Estimated by a model fitted to DFT

tetragonal zinc silicon arsenide (110) with a fcc copper (111) overlayer
functional: surrogate r²SCAN+rVV10
remark: this method failed a lab check: work of separation
interface separation energy: 1.85 J/m2

hexagonal potassium arsenide (0001) with a hexagonal YCu5 (0001) overlayer
functional: surrogate r²SCAN+rVV10
remark: this method failed a lab check: work of separation
interface separation energy: 0.74 J/m2

P4/mmm BaNb7O9(001) on Fm-3m LiI(100)
functional: surrogate r²SCAN+rVV10
remark: this method failed a lab check: work of separation
interface separation energy: 0.77 J/m2

cubic gallium phosphide (100) with a rhombohedral La4Ti3O12 (10-14) overlayer
functional: surrogate r²SCAN+rVV10
interface separation energy: 1.37 J/m2

P4/nmm AcOCl(001) on Ibam Ba2ZnAs2(010)
functional: surrogate r²SCAN+rVV10
interface separation energy: 0.22 J/m2

orthorhombic iridium monosilicide (101) with a B1 thorium monoselenide (100) overlayer
functional: surrogate r²SCAN+rVV10
interface separation energy: 2.69 J/m2

tetragonal MnIr (110) with a trigonal Zr5Te6 (10-10) overlayer
functional: surrogate r²SCAN+rVV10
interface separation energy: 2.59 J/m2

hexagonal tungsten carbide (10-11) with a body-centered cubic sodium (111) overlayer
functional: surrogate r²SCAN+rVV10
interface separation energy: 1.26 J/m2